Approximate values from a learned model for materials that may not exist (not calculations).

Al1 Sc1 Th1 (#186) by ML-r²SCAN => plasma energy 2.69 eV
monolayer MoSSe (Se side down) on CoSi2(111) by ML-r2SCAN+rVV10 => ideal work of separation (unrelaxed) 0.39 J m-2
Ta3H16C20N4O9F (#8) by ML-r2SCAN+rVV10 => m_e* 6.5 m₀
Li1 Rb3 Re4 Te10 (#146), temperature: 300 by ML-r2SCAN+rVV10 => isotopically pure average lattice thermal conductivity at 300 K (r2SCAN, BTE) 0.322 W/m-K